The following values are all machine-learning estimates of the named functional's results, rather than calculations or measurements. Some random noise has been added.

According to ML-estimated HSE06, the E_b (positive = bound) for neutral defects for a nearest-neighbor Al_i–H_i pair in Ge equals about 1.66 eV.
Result for a monovacancy with two Al substituted in its first shell in elemental silicon after capturing interstitial Cr, ML-estimated HSE06 level, trapping energy (energy released when the neutral cluster binds one more neutral interstitial): 2.85 eV.
The ML-estimated HSE06 functional places the binding energy Eb (neutral pair from neutral constituents, energy released on pairing) for Li on Ga's site next to interstitial Zn in zinc-blende GaAs (F-43m) at about 3.58 eV.
Here the segregation energy (best interface site versus semiconductor bulk, negative values favour pile-up) for Cr at an interstitial site at the buried interface of Al (fcc)-covered SiGe (100) (remark: an idealized interface) is given by ML-estimated r2SCAN as -2.6 eV.
Estimated pairing energy (positive means attraction) for neutral pair from neutral constituents for a nearest-neighbor Co_i–Zn_i pair in fluorite calcium fluoride (ML-estimated HSE06): -0.3 eV.
At the ML-estimated HSE06 level, the association energy (neutral defects, energy released on pairing) for hydrogen replacing selenium complexed with oxygen replacing selenium in cubic zinc(II) selenide is 0.5 eV.
In the ML-estimated HSE06 description of the O_F–C_F pair in cubic CaF2, the binding energy (positive if they attract) (between neutral defects) is 4.68 eV.
Density functional theory with ML-estimated r2SCAN puts the work of separation (relaxed, with the impurity staying on whichever surface gives the lower energy) for TiSi (210) (FeB structure) coated with Sb (0001), with 2.7 atoms/nm² of Ti at the boundary (remark: not checked against measurements) at about 1.1 J/m².
What does ML-estimated r2SCAN give for the dopant segregation energy (best interface site relative to the semiconductor interior, negative if the interface is preferred) of the Al_i defect at the interface that Si (100) forms with Cr3Ga (remark: an idealized interface)? -2.6 eV.
